Surrogate-model predictions

- 3C-silicon carbide, P_i migration, +5 charge state: estimated HSE06 migration barrier 3.66 eV
- zinc-blende ZnTe, tellurium-vacancy-assisted migration of tellurium-site sulfur, +1 charge state: ML-estimated HSE06 migration barrier 1.8 eV